# Output of a DFT surrogate for known or invented materials (not simulated directly)

Within ML-r2SCAN+rVV10, amorphous Sn49Zn31Si20 oxide (remark: a learned potential made the glass) is found to have a mass per unit volume of 5.47 g cm⁻³.

Within ML-r2SCAN+rVV10, amorphous Zr38Ta26Ti24Hf12 oxide (remark: a learned potential made the glass) is found to have a mass per unit volume of 6.35 g cm⁻³.

96.1Al₂O₃–3.9BaO glass (mol%) was studied in ML-r2SCAN+rVV10 (remark: a learned potential made the glass), where its mass per unit volume equals 3.24 g cm⁻³.

Within ML-r2SCAN+rVV10, Ge₂₀Si₁₇Ga₆₃ glass (remark: a learned potential made the glass) is found to have a mass per unit volume of 5.25 g cm⁻³.